Estimates, from a fitted model

# ML-estimated thermal conductivity [W/(m K)]; ML-estimated highest optical phonon frequency [cm⁻¹]; ML-estimated formation enthalpy [eV/atom]; ML-estimated average atomic volume [Å³]
CuP2Gd [Pbcm] 15.9 337 -0.96 17.36
calcium barium chloride (Ca0.16Ba0.84Cl2) [Fm-3m] 1.17 212 -2.92 30.3
Br3Rh 1.96 247 -0.59 25.5
NaPb2Cl5 0.52 220 -1.44 26.3
Ga3CoSnS7 [P63] 1.68 412 -0.77 21.6
CsHf2InTe2S4 0.93 359 -1.33 29.7
Re3Se4F [P-1] 1.40 422 -0.67 21.1
NaSr9MnP7O28 1.85 1142 -3.10 13.39
rubidium technetium sulfide (RbTcS4) 1.62 502 -0.74 26.9
TeFeBi 2.27 220 -0.07 23.6
europium tin oxide (Eu2SnO4) 3.02 561 -2.84 14.97
lanthanum calcium osmium oxide (La2.9Ca0.1OsO7) 1.95 761 -3.02 14.44
hafnium titanium selenide (Hf0.58Ti0.42Se2) 2.85 264 -1.35 23.4
Ho0.02Mg0.4Zn0.6SiN2O0.03 [Pna21] 10.5 965 -1.20 10.62
beryllium tin phosphide (BeSnP2) 19.3 592 -0.28 19.68
ScSSn 16.7 311 -1.39 21.7